1. amorphous silicon lanthanum tantalum oxide (La/(Si+La+Ta) = 0.34, Ta/(Si+La+Ta) = 0.23): ML-HSE (remark: a learned potential made the glass) predicted band gap Eg including band-tail states 5.38 eV
2. K2BaTa2O7 (I4/mmm), O vacancy (V_O) diffusion, ion charge: -2, path: the easiest: ML-r²SCAN on a learned potential's paths migration barrier Em 0.77 eV
3. Co6La5S2(0001) (R-3m): ML-r²SCAN E_surf 0.65 J m-2
4. Ag2ZnGeTe4 (I-4): ML-r²SCAN lattice contribution to the thermal conductivity at 300 K (directional average, single isotope per element, r2SCAN + BTE) 1.38 W m-1 K-1
5. Y2Rh3Ge5 (Ibam): ML-r²SCAN bulk resistivity at room temperature 96 uOhm cm
6. YGaSe2 (Cm): ML-r²SCAN and r²SCAN+rVV10 static dielectric constant 21.8
7. tetragonal AlInP2(100) [zincblende (110)] covered by orthorhombic PtSi(011), lattice match 2: ML-r²SCAN+rVV10 (remark: this method failed a lab check) ideal work of separation 1.59 J m-2
8. Ba2Sr5Ca (Pbam), Ca and Sr on each other's sites, charge: 0: ML-r²SCAN formation energy of a pair of neighbouring anti-site defects -0.13 eV
9. C14H18N4O4S2 (P-1): ML-r²SCAN+rVV10 predicted E_gap 2.81 eV
10. a-B-Al-P (23 at.% Al and 20 at.% P, balance B): ML-r²SCAN (remark: a learned potential made the glass) ΔEf -0.10 eV/atom
11. Ga5Al5BiSb7As2 (P1): ML-HSE predicted E_gap 1.17 eV
12. Fr2Ba3Sn9S18 (Ima2), La dopant on a Ba site, growth conditions giving the lowest defect formation energy: ML-r²SCAN+rVV10 with HSE06 band edges (remark: further charges may be stable) defect formation enthalpy with the Fermi energy at midgap 0.30 eV